Estimates from a network trained on simulations for materials that may not exist

According to ML-r²SCAN, monoclinic ScCo8SiAg2 (C2/m, No. 12) has a compression modulus of 147 GPa.
At the ML-r²SCAN level, monoclinic BaAgS2O8 (C2/m, No. 12) (remark: without LO-TO splitting) shows a highest phonon wavenumber at q = 0 (without LO–TO splitting) of 1216 1/cm.
According to ML-r2SCAN+rVV10 with HSE06 band edges, tetragonal dinickel boride (101) on hexagonal BaAgSb(10-10) (remark: this method failed a lab check) has a Schottky barrier to the conduction band of 0.61 eV.
According to ML-r2SCAN+rVV10 with HSE06 band edges, cubic rubidium calcium fluoride (100)/zinc-blende beryllium telluride (110) has a valence band offset ΔEv (positive if lower in BeTe) of -4.48 eV.
At the ML-r²SCAN level, cubic ScIrPtAl intermetallic (F-43m, No. 216) shows a ΔEf of -1.09 eV/atom.
At the ML-r²SCAN level, orthorhombic BeCuBOsPt6 (Amm2, No. 38) shows an elastic shear modulus of 84 GPa.
According to ML-r²SCAN, Sr and Ag on each other's sites in tetragonal strontium silver phosphide SrAg4P2 (P42/mnm, No. 136) (charge: 0) has a defect formation energy E_form of a closely spaced antisite pair of 2.35 eV.
At the ML model of a learned potential level, a-TaAsS (atomic ratio Ta:As:S = 9:23:68) shows a ρ_mass of 3.12 g cm⁻³.
At the ML-r2SCAN with HSE06's shift level, a-Ba27.1Ti15.3O57.6 (remark: a learned potential made the glass; this method failed a lab check) shows a predicted optical gap E_opt from Tauc extrapolation of 4.68 eV.
At the ML-r2SCAN+rVV10 with HSE06 band edges level, Br on O's site in Bi3O2S3 (I4/mmm) (remark: further charges may be stable) shows a (+/0) thermodynamic transition level above the valence band edge of 0.86 eV.
At the ML-r2SCAN+rVV10 level, SmCrO4Cl (C2/m) shows a ΔEf of -2.57 eV/atom.
At the ML-HSE level, a vacant Te site in orthorhombic Sc2TeSe2 (Immm, No. 71) (remark: further charges may be stable) shows a (+/0) thermodynamic transition level above the valence band edge of 1.37 eV.